La2Li3PuS6 [No. 12] by ML-r²SCAN+rVV10 shifted to the HSE06 gap → zero-frequency electronic birefringence Δn(0) 0.118
BeH4Na2 [No. 62] by ML-r²SCAN shifted to the HSE06 gap → zero-frequency electronic birefringence Δn(0) 0.0091
ClCu4H3HfO3Se3 [No. 152] by ML-r²SCAN shifted to the HSE06 gap → zero-frequency electronic birefringence Δn(0) 0.064
H10N6O2Ra8 [No. 14] by ML-r²SCAN+rVV10 shifted to the HSE06 gap → zero-frequency electronic birefringence Δn(0) 0.034
CaFeMn3O8 [No. 12] by ML-r²SCAN+U shifted to the HSE06 gap → zero-frequency electronic birefringence Δn(0) 0.29
CaCl4HgMg4O4 [No. 6] by ML-r²SCAN shifted to the HSE06 gap → zero-frequency electronic birefringence Δn(0) 0.063
H14Mo9N2O7 [No. 4] by ML-r²SCAN+rVV10 shifted to the HSE06 gap → zero-frequency electronic birefringence Δn(0) 0.262
niobium pentafluoride (NbF5) [No. 26] by ML-r²SCAN+rVV10 shifted to the HSE06 gap → zero-frequency electronic birefringence Δn(0) 0.047
CCl7Tc [No. 2] by ML-r²SCAN+rVV10 shifted to the HSE06 gap → zero-frequency electronic birefringence Δn(0) 0.232
ClH14NOS17 [No. 4] by ML-r²SCAN+rVV10 shifted to the HSE06 gap → zero-frequency electronic birefringence Δn(0) 0.177
BiCsNaTl [No. 160] by ML-r²SCAN+rVV10 shifted to the HSE06 gap → zero-frequency electronic birefringence Δn(0) 0.61
Bi6CaO20P4 [No. 2] by ML-r²SCAN shifted to the HSE06 gap → zero-frequency electronic birefringence Δn(0) 0.049